Learned estimates of DFT results for possibly hypothetical materials

When BrTl2IrH6 [Fm-3m] is calculated with ML-r2SCAN, the conduction-band effective mass is 0.4 m_0. We ran ML-r2SCAN on Ga2AsS4 [P4/nnc] and found that its conduction-band effective mass is 1.4 m_0. When Cs6Li2SiGe11 [C2] is calculated with ML-r2SCAN, the conduction-band effective mass is 1.0 m_0. When Pt4Hf3S14 [R-3] is calculated with ML-r2SCAN, the conduction-band effective mass is 1.0 m_0.